# Values estimated by a neural network for known or invented materials (not first-principles results)

Calculations on β-Al1.25In0.5Ga0.25O3/β-Al1.5In0.25Ga0.25O3 on β-Al0.75Ga1.25O3(−201) with an ML model of a dielectric-dependent hybrid + SOC (remark: this method failed a lab check) yield a barrier height for holes going from the first layer to the second layer of 0.3 eV.
With an ML model of a dielectric-dependent hybrid + SOC, we obtain for the CaxPb1−xHfO3 (x = 0.5)/SrHfxSn1−xO3 (x = 0.75) heterojunction, pseudomorphic on Y0.5Bi0.5Sc0.75Lu0.25O3(001) (remark: this method failed a lab check) a barrier height for holes going from the first layer to the second layer of 1.6 eV.
Calculations on the La0.5Y0.5Al0.5Ga0.5O3/NaNbO3 heterojunction, pseudomorphic on KTaO3(001) with an ML model of a dielectric-dependent hybrid + SOC (remark: this method failed a lab check) yield a barrier height for holes going from the first layer to the second layer of -0.2 eV.
Calculations on the β-(AlxGa1−x)2O3 (x = 0.625)/β-AlxIn1−xGaO3 (x = 0.75) heterojunction, pseudomorphic on β-Al0.5In0.25Ga1.25O3(−201) with an ML model of a dielectric-dependent hybrid + SOC (remark: this method failed a lab check) yield a barrier height for holes going from the first layer to the second layer of -0.3 eV.
Calculations on the CaxPb1−xHfO3 (x = 0.5)/PbSnO3 heterojunction, pseudomorphic on Ca0.5Pb0.5HfO3(001) with an ML model of a dielectric-dependent hybrid + SOC (remark: this method failed a lab check) yield a barrier height for holes going from the first layer to the second layer of 0.5 eV.
With an ML model of a dielectric-dependent hybrid + SOC, we obtain for β-Al0.5In0.25Ga1.25O3/β-Al0.5In0.5GaO3 on β-Al1.25In0.5Ga0.25O3(001) (remark: this method failed a lab check) a barrier height for holes going from the first layer to the second layer of -0.1 eV.
With an ML model of a dielectric-dependent hybrid + SOC, we obtain for La0.5Bi0.5Ga0.5Sc0.5O3/Y0.5Bi0.5ScO3 on K0.5Na0.5NbO3(001) (remark: this method failed a lab check) a barrier height for holes going from the first layer to the second layer of -0.2 eV.
Calculations on the NaTaxNb1−xO3 (x = 0.5)/SrZrxSn1−xO3 (x = 0.5) heterojunction, pseudomorphic on NdGaO3(001) with an ML model of a dielectric-dependent hybrid + SOC (remark: this method failed a lab check) yield a barrier height for holes going from the first layer to the second layer of 0.4 eV.
Calculations on the NaTaxNb1−xO3 (x = 0.75)/Ba0.5Ca0.5Sn0.75Ge0.25O3 heterojunction, pseudomorphic on KTaO3(001) with an ML model of a dielectric-dependent hybrid + SOC (remark: this method failed a lab check) yield a barrier height for holes going from the first layer to the second layer of 0.4 eV.
Calculations on the β-AlInxGa1−xO3 (x = 0.5)/β-(InxGa1−x)2O3 (x = 0.125) heterojunction, pseudomorphic on β-Ga2O3(−201) with an ML model of a dielectric-dependent hybrid + SOC (remark: this method failed a lab check) yield a barrier height for holes going from the first layer to the second layer of 0.1 eV.
With an ML model of a dielectric-dependent hybrid + SOC, we obtain for the β-(InxGa1−x)2O3 (x = 0.125)/β-AlInxGa1−xO3 (x = 0.25) heterojunction, pseudomorphic on β-Ga2O3(−201) (remark: this method failed a lab check) a barrier height for holes going from the first layer to the second layer of 0.2 eV.
Calculations on the SrSnO3/CaHfxTi1−xO3 (x = 0.5) heterojunction, pseudomorphic on SrTiO3(001) with an ML model of a dielectric-dependent hybrid + SOC (remark: this method failed a lab check) yield a barrier height for holes going from the first layer to the second layer of -0.6 eV.